According to ML-r²SCAN+U+rVV10, CH2CoO3 [R-3] (remark: without LO-TO splitting) has a highest phonon wavenumber at q = 0 (without LO–TO splitting) of 3544 cm^-1.

According to ML-r²SCAN+rVV10, LiZn3InB2Se8 [Cmm2, No. 35] has an estimated energy gap of 2.02 eV.

According to ML-r²SCAN+rVV10, the (11-2) SbGeTe2 surface [P21/m, No. 11] has a surface energy γ of 0.28 J/m^2.

According to ML-HSE06 + SOC, the ZnxCd1−xSe (x = 0.1875)–In0.1875Al0.8125As0.25Sb0.75 heterointerface, pseudomorphic on In0.25Al0.75As(110) (remark: this method failed a lab check) has a VBO (Zn0.1875Cd0.8125Se − In0.1875Al0.8125As0.25Sb0.75) of -1.31 eV.

According to ML-r2SCAN, the (100) Ta3Fe9Ga4 surface [Pm-3m, No. 221] has a surface energy γ of 2.28 J/m^2.

According to ML-r2SCAN, a PdTa electrode on a-ZrO2 (remark: a learned potential made the glass; this method failed a lab check) has an effective work function of 4.10 eV.

According to ML-HSE06, K3Ra2Ca2Bi3F20 [Cmm2, No. 35] has an estimated energy gap of 6.13 eV.

According to ML-HSE06, amorphous Al87Si13 oxide (remark: a learned potential made the glass) has an estimated E_g including tail states of 5.33 eV.

According to ML-HSE06 + SOC, the GaAs1−xSbx (x = 0.9375)–GaSb heterointerface, pseudomorphic on GaSb(001) (remark: this method failed a lab check) has a CBO (GaSb − GaAs0.0625Sb0.9375) of 0.10 eV.

According to ML-r²SCAN+rVV10 with HSE06 band edges, the interface between RuAl(110) and BaO-terminated BaSnO3(001) (cubic perovskite type) has an n-type Schottky barrier height of -0.43 eV.

At the ML-r2SCAN level, Ag5AuO4 [Cmc21, No. 36] shows a r2SCAN electronic dielectric constant of 8.1.

At the ML-r2SCAN level, CaRuO3 [C2/m] (at 300 K) shows a lattice thermal conductivity κ_l in the absence of isotopic disorder of 15.9 W/(m·K).

At the ML-r²SCAN+U level, In2Fe2Te3S12O2 [Cc, No. 9] shows a B_0 of 22.6 GPa.

According to ML-r2SCAN, ThTaN3 [P-62m] (temperature: 300) has an isotopically pure average lattice thermal conductivity at 300 K (r2SCAN, BTE) of 6.9 W/(m·K).

At the ML-r2SCAN level, a V3Hf electrode on a-HfO2 (remark: a learned potential made the glass) shows a W_sep (unrelaxed) of 3.82 J/m^2.

At the ML-r2SCAN level, a largely disordered Nb3Tc electrode on a-HfO2 (remark: a learned potential made the glass; this method failed a lab check) shows an effective work function of 3.84 eV.

At the ML-r²SCAN+rVV10 with HSE06 band edges level, ZrO2(110) (Fm-3m) covered by LiF(100) (Fm-3m) shows a VBO (LiF − ZrO2) of -3.38 eV.

According to ML-r²SCAN with HSE06 band edges, ZrSi2 on InAlAs2(110) (remark: this method failed a lab check) has an n-type Schottky barrier height of 0.50 eV.

At the ML-r²SCAN, quasi-harmonic to first order level, PbSn(BO3)2 [R-3, No. 148] shows an average linear CTE at 300 K (r2SCAN) of 4.8 10⁻⁶/K.

According to ML-DD-r²SCANH with spin-orbit coupling, Os2Si3 [P-4c2] has an estimated energy gap of 1.08 eV.

At the ML model of a learned potential level, amorphous Si93Mg7 oxynitride with 28% N shows a mass density ρ_m of 2.53 g/cm^3.

According to ML-r²SCAN+U and HSE06, Na2BaW2O8 [R-3, No. 148] has a high-frequency relative permittivity of 2.86.

According to ML-r2SCAN, InAl7O12 [P-1, No. 2] has a m_e* of 0.42 m_0.

At the ML-r2SCAN level, NaSrScMoO6 [Pc, No. 7] shows a m_h* of 4.5 m_0.